Formula & Symmetry & Method & Hole effective mass [m_e] \\
\hline
lanthanum gadolinium oxide & Imma, orthorhombic & ML-r2SCAN & 1.54 \\